ML-DFT (r2SCAN) predicts that La2Ag3Sn2 (C2/m) has a formation energy per atom including spin-orbit coupling of -0.5 eV atom⁻¹. ML-DFT (r2SCAN) gives Cu₃Mn₈SnS₁₆ (copper manganese tin sulfide) (No. 160) a formation energy per atom including spin-orbit coupling of -0.8 eV atom⁻¹. ML-DFT (r2SCAN) gives TaCr₂B₆ (tantalum chromium boride) (No. 191) a formation energy per atom including spin-orbit coupling of -0.5 eV atom⁻¹. ML-DFT (r2SCAN) gives the Ni-Co-Pt compound Ni₆CoPt₅ (No. 65) a formation energy per atom including spin-orbit coupling of -0.1 eV atom⁻¹. ML-DFT (r2SCAN) gives the Ta-Ti-Cr-W compound Ta₂Ti₉CrW₁₂ (No. 71) a formation energy per atom including spin-orbit coupling of 0.0 eV atom⁻¹. ML-DFT (r2SCAN) gives the Mg-Hg-Sn compound MgHgSn (No. 186) a formation energy per atom including spin-orbit coupling of -0.1 eV atom⁻¹. ML-DFT (r2SCAN) predicts that V₉Hg₂B₁₆ (vanadium mercury boride) (No. 71) has a formation energy per atom including spin-orbit coupling of -0.6 eV atom⁻¹. ML-DFT (r2SCAN) gives the La-Co compound La₃Co (No. 63) a formation energy per atom including spin-orbit coupling of 0.0 eV atom⁻¹. ML-DFT (r2SCAN) predicts that Ti₅GeBi₃ (No. 193) has a formation energy per atom including spin-orbit coupling of -0.3 eV atom⁻¹. ML-DFT (r2SCAN) predicts that Er₅As₂S₁₀I (No. 12) has a formation energy per atom including spin-orbit coupling of -1.7 eV atom⁻¹. ML-DFT (r2SCAN) predicts that SnTi₈Sb₃Te₃Se (No. 8) has a formation energy per atom including spin-orbit coupling of -0.7 eV atom⁻¹. ML-DFT (r2SCAN) gives K₃GdP₂O₈ (No. 11) a formation energy per atom including spin-orbit coupling of -2.8 eV atom⁻¹.